| compound | symmetry | system | theory | remark | result |
|---|---|---|---|---|---|
| Mg2InN | R-3m | (01-18) surface | ML-r2SCAN meta-GGA | - | surface formation energy 0.78 J/m2 |
| elemental manganese (Mn) | P4₁32 | dilute Co dopant | ML-r2SCAN meta-GGA | - | solution energy relative to the elemental solute -0.22 eV |
| Sr₄Tc₁₅Sb₃Pd₂Ru₃Au₆ | Cm | - | ML-DFT (PBEsol) | - | electrical resistivity at 300 K 93 μΩ cm |
| MgAl₂O₄ (001) (spinel structure)–Ag (111) interface | - | - | ML-r²SCAN+rVV10 with HSE06 band edges | - | Schottky barrier to the conduction band 3.26 eV |
| Fe₂ZrSiP(101) slab | I4mm | - | ML-DFT-LDA | - | electron work function 4.58 eV |
| PuKCsCl₆ | P3̄1c | - | ML-r²SCAN+rVV10 | - | hole effective mass 20.1 m_0 |
| ZrIr2 on GaP(110) | - | - | ML-r2SCAN meta-GGA | - | energy per unit interface area 0.63 J/m2 |
| Rb2HgSnSe4 | I-42m | Rb vacancy | ML-r²SCAN+rVV10 with HSE06 band edges | further charges may be stable | (-1/0) acceptor level above the valence band 0.45 eV |
| Sc15Fe2NiRh12 | C2221 | - | ML-r2SCAN meta-GGA | - | electrical resistivity at 300 K 9.9 μΩ cm |
| MoSi₅ | P6₃22 | - | ML-r2SCAN meta-GGA | without LO-TO splitting | highest-frequency Γ mode without LO–TO splitting 468 cm^-1 |
| Al₃SbTe₂ | R3̄ | - | ML-r²SCAN+rVV10 | - | predicted band gap 1.28 eV |
| interface of β-(In₀.₁₂₅Ga₀.₈₇₅)₂O₃ with β-(Al₀.₇₅Ga₀.₂₅)₂O₃, strained to β-Ga₂O₃ (010) | - | - | an ML model of a dielectric-dependent hybrid+SOC | this method failed a lab check | valence-band edge of β-In₀.₂₅Ga₁.₇₅O₃ above that of β-Al₁.₅Ga₀.₅O₃ 0.09 eV |
| EuNaP₂O₇(010) slab | P2₁/c | from the bulk band edges | ML-HSE06 hybrid DFT | - | ionization potential 8.13 eV |
| interface of BiGaO₃ with AgTaO₃, strained to BiSc₀.₇₅Lu₀.₂₅O₃ (001) | - | - | an ML model of a dielectric-dependent hybrid+SOC | this method failed a lab check | conduction-band edge of AgTaO₃ above that of BiGaO₃ 0.08 eV |
| Am₂V₉At₂Au₃O₅(211) slab | Pm3̄m | - | ML-r²SCAN+rVV10 | - | surface formation energy 1.30 J/m2 |
| PtZr₃Pb₄O₁₂ | Pc | - | ML-r2SCAN meta-GGA | - | clamped-ion permittivity ε∞ computed with the r2SCAN functional 6.10 |
| amorphous Mg56Sb44 oxynitride with 7% N | - | - | an ML model of a learned potential | - | specific mass 4.22 g/cm³ |
| Bi₂In₆Y₄K₃Se₁₂ | C2/c | - | ML-r2SCAN meta-GGA | - | shear modulus μ 20.6 GPa |
| Ta2Mn2V7Sn | P-3m1 | - | ML-r2SCAN meta-GGA | - | electrical resistivity at 300 K 85 μΩ cm |
| Rh₃Ir₅InTi₄Ta₄ | P6̄m2 | - | ML-r2SCAN meta-GGA | - | compression modulus 237 GPa |
| Pa₆RaSbIO₁₇ | P1̄ | - | ML-HSE06 hybrid DFT | - | predicted band gap 2.91 eV |
| Cr₂AlSe₄ | Fd3̄m | - | ML-r2SCAN meta-GGA | - | formation energy from the elements -0.86 eV/atom |
| interface of AlAsP (75% P) with In₀.₁₂₅Ga₀.₈₇₅As₀.₁₂₅Sb₀.₈₇₅, strained to GaSb (110) | - | - | ML-HSE06+SOC | this method failed a lab check | valence-band edge of AlAs₀.₂₅P₀.₇₅ above that of In₀.₁₂₅Ga₀.₈₇₅As₀.₁₂₅Sb₀.₈₇₅ -0.96 eV |
| ZnNi₂Ba(100) slab | Pmma | - | ML-r2SCAN meta-GGA | - | electron work function 2.89 eV |